Estimates for ideal, clean interfaces

Compound; Theory; Remark; Work of separation [J/m2]
hexagonal InGaO3(11-20) grown on orthorhombic BiVO4(010); ML-predicted r2SCAN+rVV10; -; 0.68
hexagonal TaSi2(10-10) grown on bct In(001); ML-predicted r2SCAN+rVV10; -; 2.03
cubic Co2MnSi(111) grown on hexagonal Zn(0001); ML-predicted r2SCAN+rVV10; -; 3.18
hexagonal close-packed Lu(10-11) grown on trigonal BaMg2Sb2(0001); ML-predicted r2SCAN+rVV10; this method failed a lab check: work of separation; 1.6
P6/mmm YCu5(0001) on Pm-3m BaMoO3(111); ML-predicted r2SCAN+rVV10; -; 2.45
TiSi2(111) [Fddd] grown on cubic SnTe(111); ML-predicted r2SCAN+rVV10; this method failed a lab check: work of separation; 0.8
P-3m1 Sc2C(01-11) on Cmce BaB2Se6(001); ML-predicted r2SCAN+rVV10; this method failed a lab check: work of separation; 2.19
I4/mmm WSi2(110) on P63/mcm Ta5N6(0001); ML-predicted r2SCAN+rVV10; -; 2.92
fcc Cu(100) grown on cubic BaF2(110); ML-predicted r2SCAN+rVV10; this method failed a lab check: work of separation; 0.43
Pb(111) on TaN-ended TaN(10−11) (tungsten carbide structure); ML-predicted r2SCAN+rVV10; this method has passed no lab check, and failed one on pairs that react; 1.64
tetragonal Mo3B2(201) grown on cubic CdS(100); ML-predicted r2SCAN+rVV10; this method failed a lab check: work of separation; 2.31
CrB-type NiB(010) grown on cubic Ca3SnO(100); ML-predicted r2SCAN+rVV10; this method failed a lab check: work of separation; 1.19
R-3m MoB2(10-14) on P63/mmc Zn(0001); ML-predicted r2SCAN+rVV10; -; 2.07
cubic Laves phase YNi2(111) grown on cubic LuRh2(111); ML-predicted r2SCAN+rVV10; -; 4.83
orthorhombic TlF(100) grown on hexagonal WS2(0001); ML-predicted r2SCAN+rVV10; -; 0.26
Fm-3m HfO2(110) on Pnma YAlO3(100); ML-predicted r2SCAN+rVV10; -; 2.45